* KYTiO4 (space group P4/nmm), at 300 K: ML-r2SCAN meta-GGA median heat-carrier speed 3.15 km/s
* Er$_{2}$Pd$_{2}$O$_{7}$ pyrochlore, calculated at 300 K: ML-r2SCAN meta-GGA median heat-carrier speed 3.28 km/s
* Mg$_{2}$Ca$_{3}$Si$_{3}$S$_{11}$ (space group Pnma), calculated at 300 K: ML-r2SCAN meta-GGA median heat-carrier speed 2.85 km/s
* Ba$_{5}$Ge$_{2}$N$_{6}$ (space group C2/c), calculated at 300 K: ML-r2SCAN meta-GGA median heat-carrier speed 1.58 km/s
* Mg$_{2}$SO$_{3}$F$_{2}$ (space group Pnma), calculated at 300 K: ML-r2SCAN+U median heat-carrier speed 3.54 km/s
* Ge$_{2}$OSe (space group Pmc2$_{1}$), calculated at 300 K: ML-r2SCAN+rVV10 median heat-carrier speed 1.90 km/s
* W$_{2}$Se$_{3}$S (space group Cm), calculated at 300 K: ML-r2SCAN+rVV10 median heat-carrier speed 2.61 km/s
* BaCa3Si2 (space group C2), at 300 K: ML-r2SCAN meta-GGA median heat-carrier speed 2.38 km/s